C₁₆H₁₂N₂MnO₈S₄ (#2)
functional: ML-r2SCAN
E_g (r2SCAN, no SOC): 1.3 eV

Hf2FeC (P63/mmc)
functional: ML-r2SCAN
interband part of Im ε(ω) at a photon energy of 5 eV: 8.3

CrGeRuV (#216)
functional: ML-r2SCAN
DOS(E_F) (with SOC): 0.45 per eV per atom

InCr(FeF4)F2 (P21/c)
functional: ML-r2SCAN+U
frequency of the uppermost LO branch as q → 0: 593 cm⁻¹

BeMo3Se4 (P1)
functional: ML-r2SCAN
largest phonon band gap: 94 cm⁻¹

BiSb₄Y₅ (#71)
functional: ML-r2SCAN+rVV10
mean atomic volume: 30 Å³/atom

diyttrium tritelluride (#12)
functional: ML-r2SCAN+rVV10
C44: 26 GPa

LaTiAlRh (F-43m)
functional: ML-r2SCAN
rms Fermi velocity ⟨v_F²⟩^(1/2): 3.1 ×10⁵ m/s